Surrogate-model predictions

wurtzite ZnO, Sr_Zn–v_Zn by ML-estimated HSE → pair binding energy (positive if bound) for p-type limit, E_F = E_v 1.03 eV
C (Fd-3m), O on C's site next to Ti on C's site by estimated HSE → pair binding energy (positive if bound) for O_C⁻¹ + Ti_C⁰ -> (O_C-Ti_C)⁻¹ 4.33 eV
β-Ga2O3 (C2/m), Ti on Ga's site next to interstitial Cr by ML-predicted HSE → pair binding energy (positive if bound) for E_F = E_v + E_g/2 -0.75 eV
bixbyite In2O3 (Ia-3, no. 206), Hf_In–Sc_In by ML-HSE → pair binding energy (positive if bound) for Fermi level at the host's own trapped hole's level -0.14 eV
wurtzite GaN (P63mc), F on N's site next to P on Ga's site by ML-HSE → pair binding energy (positive if bound) for F_N⁰ + P_Ga⁰ -> (F_N-P_Ga)⁰ 1.6 eV
β-Si3N4 (P6_3/m, no. 176), La_Si–O_i by ML-HSE → pair binding energy (positive if bound) for La_Si⁻¹ + O_i⁻¹ -> (La_Si-O_i)⁻² 0.33 eV
diamond cubic Si (Fd-3m, no. 227), Cr_i–Ni_i by ML-estimated HSE → pair binding energy (positive if bound) for p-type limit, E_F = E_v 0.22 eV
alpha-quartz SiO2, Zn_Si–K_i by ML-predicted HSE → pair binding energy (positive if bound) for Zn_Si⁻¹ + K_i⁺¹ -> (Zn_Si-K_i)⁰ 1.74 eV
InGaZnO4 (P2/m, no. 10), Si_Zn–Sn_In, ordered arrangement of the alloy atoms by ML-estimated HSE → pair binding energy (positive if bound) for Si_Zn⁺² + Sn_In⁺¹ -> (Si_Zn-Sn_In)⁺³ -0.65 eV
HfO2 (Pca21), Si on Hf's site next to W on Hf's site by ML-estimated HSE → pair binding energy (positive if bound) for Si_Hf⁻² + W_Hf⁻⁴ -> (Si_Hf-W_Hf)⁻⁶ -0.66 eV
corundum (Al2O3), Cu_Al–F_O by ML-estimated HSE → pair binding energy (positive if bound) for Cu_Al⁰ + F_O⁺¹ -> (Cu_Al-F_O)⁺¹ 0.61 eV
rutile SnO2 (P4_2/mnm, no. 136), Ag_Sn–C_Sn by ML-HSE → pair binding energy (positive if bound) for Ag_Sn⁻³ + C_Sn⁰ -> (Ag_Sn-C_Sn)⁻³ 0.89 eV
monoclinic ZrO2 (P2_1/c, no. 14), Re_Zr–Mn_i by surrogate HSE → pair binding energy (positive if bound) for Fermi level at the host's own trapped hole's level -1.92 eV
zinc-blende InP (F-43m), Sc on In's site next to interstitial Mn by ML-HSE → pair binding energy (positive if bound) for E_F = E_v + E_g/2 0.22 eV
h-BN (P63/mmc), N on B's site next to Zr on B's site by surrogate HSE → pair binding energy (positive if bound) for N_B⁰ + Zr_B⁰ -> (N_B-Zr_B)⁰ 1.82 eV
2H-WS2 (P6_3/mmc, no. 194), Ca_W–v_W by ML-HSE → pair binding energy (positive if bound) for Ca_W⁻² + v_W⁻¹ -> (Ca_W-v_W)⁻³ 0.69 eV
C-type Y2O3, Sn_Y–v_Y by surrogate HSE → pair binding energy (positive if bound) for Sn_Y⁻¹ + v_Y⁻³ -> (Sn_Y-v_Y)⁻⁴ -0.49 eV
Cu2O (Pn-3m, no. 224), Mg_Cu–Mo_Cu by ML-predicted HSE → pair binding energy (positive if bound) for neutral pair from neutral constituents 0.49 eV
HfZrO4 (Pc, no. 7), Cu_Zr–K_i, ordered arrangement of the alloy atoms by surrogate HSE → pair binding energy (positive if bound) for n-type limit, E_F = E_c 0.95 eV
CaF2 (Fm-3m), Sc on Ca's site next to interstitial Cl by estimated HSE → pair binding energy (positive if bound) for E_F = E_v + E_g/2 1.07 eV
4H-SiC, O_Si–Sn_C by ML-estimated HSE → pair binding energy (positive if bound) for O_Si⁻¹ + Sn_C⁰ -> (O_Si-Sn_C)⁻¹ 2.8 eV
alpha-SnO, As_Sn–Na_Sn by ML-estimated HSE → pair binding energy (positive if bound) for As_Sn⁺¹ + Na_Sn⁻¹ -> (As_Sn-Na_Sn)⁰ 0.47 eV
wurtzite AlN (P6_3mc, no. 186), Mn_Al–H_i by ML-predicted HSE → pair binding energy (positive if bound) for Mn_Al⁻¹ + H_i⁺¹ -> (Mn_Al-H_i)⁰ 1.31 eV
zinc-blende SiGe, F_i–Ni_i, ordered arrangement of the alloy atoms by ML-estimated HSE → pair binding energy (positive if bound) for F_i⁻¹ + Ni_i⁰ -> (F_i-Ni_i)⁻¹ 0.26 eV
zinc-blende GaAs (F-43m), Te on As's site next to interstitial As by ML-predicted HSE → pair binding energy (positive if bound) for Te_As⁺¹ + As_i⁻¹ -> (Te_As-As_i)⁰ 0.55 eV
bixbyite Sc2O3, C_O–Cl_O by ML-estimated HSE → pair binding energy (positive if bound) for C_O⁻² + Cl_O⁺¹ -> (C_O-Cl_O)⁻¹ 1.04 eV
sinoite (Si2N2O), v_O–Cr_i by surrogate HSE → pair binding energy (positive if bound) for v_O⁰ + Cr_i⁺¹ -> (v_O-Cr_i)⁺¹ 1.21 eV
rutile TiO2 (P42/mnm), Nb on Ti's site next to interstitial Fe by ML-predicted HSE → pair binding energy (positive if bound) for Nb_Ti⁺¹ + Fe_i⁺¹ -> (Nb_Ti-Fe_i)⁺² 0 eV
2H-MoS2 (P6_3/mmc, no. 194), C_S–Ni_Mo by surrogate HSE → pair binding energy (positive if bound) for neutral pair from neutral constituents 0.72 eV
zinc-blende BAs, Cl_As–P_B by ML-predicted HSE → pair binding energy (positive if bound) for Cl_As⁺¹ + P_B⁺¹ -> (Cl_As-P_B)⁺² 0.85 eV
α-quartz GeO2, As_Ge–Hf_Ge by surrogate HSE → pair binding energy (positive if bound) for As_Ge⁺¹ + Hf_Ge⁰ -> (As_Ge-Hf_Ge)⁺¹ 0.24 eV
CuAu-I ordered InGaAs2 (P-4m2, no. 115), Sn_Ga–Sn_In, ordered arrangement of the alloy atoms by estimated HSE → pair binding energy (positive if bound) for n-type limit, E_F = E_c -0.26 eV